At the ML-RPBE level, a (100) slab of cubic GaMoRe<sub>2</sub> (Fm-3m) shows a N adsorption energy (RPBE) of -1.2 eV.